Estimates, from a fitted model

compound | ML-estimated enthalpy of formation [eV/atom]
La2C2O7 (P41, #76) | -2.79
TiSnRu2 | -0.65
CeTeCl | -2.16
NiBr2·2H2O | -0.94
FeSCl | -0.81
Ca(BrO3)2 (Pa-3, #205) | -0.78
vanadium digermanide (VGe2) | -0.17
RbLu3NF13 | -3.44
vanadium(V) bromide (VBr5) | -0.72
Fe5Ga4 | -0.17
Cd2OsO4 | -1.24
CaHN | -0.86
Ca2TbAsO6 | -3.03
KClO2F2 | -1.07
Y3SbO7 | -3.32
TaRh4 (Cmcm, #63) | -0.42
Zr6C5O | -1.42
Ca3NCl3 | -2.24
HoYbO3 | -3.86
Ba3Al4O9 | -3.41
SrLiCuIO5 | -1.63
SrTl2Br2Cl2 | -1.67
cesium dichlorobromide (CsBrCl2) | -1.27
CdC2 | 0.65